LaAsS4 (I41/acd)
functional: ML-r2SCAN+rVV10
estimated volume deformation potential of the minimum direct band gap: -0.47 eV